# A fitted model's guesses for materials that may not exist (not simulated directly)

When TiRu2B2 (P4/mbm) is calculated with ML-r2SCAN, quasi-harmonic to first order, the mean linear thermal expansion at 300 K by r2SCAN is 6.5 10⁻⁶/K.
We ran ML-r²SCAN on monoclinic H2Ca2ScAlN4 (P21) and found that its bulk modulus is 89 GPa.
We ran ML-r2SCAN+rVV10 on the (010) face of orthorhombic zirconium indium nitride (Zr4InN2) (Cmcm) and found that its work function is 3.83 eV.
When a TiC/CdS(10-10) Schottky contact is calculated with ML-r²SCAN, the interface energy is 0.15 J/m².
When Ag2Zn3O4 (R-3m) is calculated with ML-r²SCAN, the shear modulus is 27.7 GPa.
We ran ML-r²SCAN on non-crystalline Ni82Nb18 (at.%) (remark: a learned potential made the glass; the modulus is about 15% above a fully relaxed glass's) and found that its Young's modulus is 135 GPa.
We ran ML-r2SCAN+rVV10 on Pnma PtGe(101) on P-3m1 Sm2O2Se(01-11) (remark: this method failed a lab check) and found that its work of separation is 1.03 J/m².
We ran an ML model of a learned potential on Al0.47Si0.3La0.23O0.93N0.48 glass and found that its density is 3.94 g/cm³.